Estimates for ideal, clean interfaces

At the surrogate r²SCAN+rVV10 level, Sb₂Te₃(0001) [R-3m]/Sc₂S₃(001) [Fddd] shows a work of separation of 0.38 J/m^2.
At the surrogate r²SCAN+rVV10 level, MgAu(110) [Pm-3m]/LaRh(010) [Cmcm] shows a work of separation of 1.55 J/m^2.
According to surrogate r²SCAN+rVV10, FePt(001) [P4/mmm]/ZrSe₃(001) [P2₁/m] (remark: this method failed a lab check: work of separation) has a work of separation of 2.04 J/m^2.
At the surrogate r²SCAN+rVV10 level, TiN(100) [Fm-3m]/HoTl(110) [Pm-3m] shows a work of separation of 1.64 J/m^2.
According to surrogate r²SCAN+rVV10, Pm-3m CsPbF3(110) on R-3m KDyS2(10-14) has a work of separation of 0.59 J/m^2.
At the surrogate r²SCAN+rVV10 level, BaSe(100) [Fm-3m]/GaO₂H(100) [Pnma] shows a work of separation of 0.63 J/m^2.
According to surrogate r²SCAN+rVV10, ZnGeP₂(100) [I-42d]/SrWO₄(001) [I4₁/a] has a work of separation of 0.47 J/m^2.
According to surrogate r²SCAN+rVV10, Ru(0001)/LaPO₄(001) (remark: this method failed a lab check: a work of adhesion's change between two substrates) has a work of separation of 0.96 J/m^2.
At the surrogate r²SCAN+rVV10 level, Ta₂Si(112) [I4/mcm]/TaRu(110) [P4/mmm] shows a work of separation of 4.72 J/m^2.
At the surrogate r²SCAN+rVV10 level, NdCd(110) [Pm-3m]/Si₃Ge(110) [P-4m2] [diamond structure (100)] (remark: this method failed a lab check: work of separation) shows a work of separation of 2.26 J/m^2.
At the surrogate r²SCAN+rVV10 level, Fm-3m Cu(111) on P63/mmc Ti3SiC2(0001) shows a work of separation of 4.22 J/m^2.
At the surrogate r²SCAN+rVV10 level, Ti₃AlC₂(0001) [P6₃/mmc]/Pd₁₃Te₃(111) [Fd-3m] shows a work of separation of 4.67 J/m^2.